Surrogate-model predictions for real and hypothetical materials (not first-principles results).

Crystal, Space group, Case, Theory, Remark, Result
Li2Rh3S2, R-3m, -, "ML-r2SCAN+rVV10, quasi-harmonic to first order", -, r²SCAN orientation-averaged coefficient of linear thermal expansion at 300 K 17.5 ppm/K
(0001) Ac2Cl2Si surface, P-3m1, -, ML-r2SCAN+rVV10, -, ionisation energy 4.21 eV
F-43m LiZnN(110) on I-42d CuAlS2(110), -, -, ML-r2SCAN+rVV10 with HSE06 band edges, -, VBO (LiZnN − CuAlS2) 0.03 eV
HZO (HfZrO4), P21, substitutional F on the O site, ML-HSE06, further charges may be stable, charge-state transition level (0/-1) referenced to the VBM 5.38 eV
"Al–Hf–La–O glass (26.4 at.% Al, 8.4 at.% Hf, 3.4 at.% La and 61.7 at.% O)", -, -, ML-r2SCAN with HSE06's shift, a learned potential made the glass; this method failed a lab check, predicted optical band gap (Tauc) 6.04 eV
Cd2O6SiTa, P63, -, ML-r²SCAN, -, heat of formation -2.34 eV atom⁻¹
LaInO3/Ba0.5Ca0.5Sn0.25Ge0.75O3 on Ca0.5Pb0.5HfO3(001), -, -, an ML model of a dielectric-dependent hybrid with spin–orbit coupling, this method failed a lab check, VBO (LaInO3 − Ba0.5Ca0.5Sn0.25Ge0.75O3) 0.38 eV
AsP2Sb3Sc6, C2/m, -, ML-r2SCAN+rVV10, -, rigidity modulus 51 GPa
"Al–Si–Sr–O–N glass (31.8 at.% Al, 8.6 at.% Si, 2.6 at.% Sr, 35.9 at.% O and 21.1 at.% N)", -, -, an ML model of a learned potential, -, dens. 3.07 g/cm³
"Al–B–Li–O glass (26.7 at.% Al, 8.6 at.% B, 7.8 at.% Li and 56.9 at.% O)", -, -, ML-r2SCAN+rVV10, a learned potential made the glass, dens. 2.69 g/cm³
F-43m ZnS(110) covered by Pnma Ir3Si4(100), -, -, ML-r2SCAN+rVV10 with HSE06 band edges, this method failed a lab check, electron Schottky barrier 1.45 eV
PtSnTb2, P21/m, -, ML-r²SCAN, -, rigidity modulus 39.0 GPa
BaSnSi3O9, P-6c2, "Ba migration by the vacancy mechanism, charge: 2, path: the easiest", ML-HSE06 on a learned potential's paths, -, diffusion barrier 1.62 eV
"Si–Zn–Zr–O glass (26.2 at.% Si, 4.9 at.% Zn, 3.8 at.% Zr and 65 at.% O)", -, -, ML-r2SCAN with HSE06's shift, a learned potential made the glass; this method failed a lab check, predicted optical band gap (Tauc) 5.86 eV
As4CoFe3Li4, Pbcm, -, ML-r²SCAN, -, predicted band-gap energy 0.00 eV
Ir3SiZn, Pm-3m, -, ML-r²SCAN, -, K0 273 GPa